According to ML-DFT-r2SCAN, melt-quenched amorphous SiO2–TiO2–Al2O3 (72.3 mol% SiO2, 21.3 mol% TiO2, 6.4 mol% Al2O3) (remark: a learned potential made the glass) has a static dielectric constant of 5.53.